Machine-learning estimates for real and hypothetical materials.

formula, space group, theory, E [GPa]
SnSrSe2, "I41/amd, no. 141", ML-r2SCAN+rVV10, 67